{"formula": "Ba2CrGdO6", "sg": "P1", "xc": "ML-r2SCAN+U", "DFT+SOC formation energy [eV per atom]": -2.91}
{"formula": "Ca2AlAsPd3Pt5", "sg": "P1", "xc": "ML-r²SCAN", "absorptive part of the interband relative permittivity at 1 eV": 38.3}
{"formula": "K3(TeO3)I", "sg": "No. 143", "xc": "ML-r2SCAN shifted to the HSE06 gap", "photon energy hν at the 1 per micron onset of direct absorption [eV]": 4.89}
{"formula": "MgNiZrO4 (114)", "sg": "No. 74", "xc": "ML-r2SCAN+U", "estimated E_g(surface) [eV]": 2.68}
{"formula": "CaPd4In2Ga", "sg": "No. 166", "xc": "ML-r²SCAN", "absorptive part of the interband relative permittivity at 1.25 eV": 12.4}
{"formula": "KCrSnSe4", "sg": "No. 6", "xc": "ML-r2SCAN+rVV10 shifted to the HSE06 gap", "long-wavelength refractive index": 2.69}
{"formula": "V2CrRuO6", "sg": "No. 146", "xc": "ML-r2SCAN+U", "total magnetic moment per atom [μB/atom]": 0.312}
{"formula": "ordered ZnSn0.5Si0.5N2", "sg": "No. 33", "xc": "ML-r²SCAN", "maximum longitudinal piezoelectric modulus e [C/m²]": 0.86}
{"formula": "La2YH3O6", "sg": "No. 1", "xc": "ML-r2SCAN+rVV10", "estimated lowest direct bandgap [eV]": 4.49}
{"formula": "Li2Al2O(BO3)2", "sg": "No. 14", "xc": "ML-r²SCAN", "band gap E_g neglecting spin-orbit coupling (r2SCAN) [eV]": 5.71}
{"formula": "Na2HfS3", "sg": "C2/m", "case": "at 300 K", "xc": "ML-r²SCAN", "phonon frequency at which cumulative κ_lat reaches 50% of the total [cm^-1]": 46.4}
{"formula": "YPd2Ge3", "sg": "No. 12", "xc": "ML-r²SCAN", "percentage of solar radiation absorbed by an opaque slab [%]": 40.5}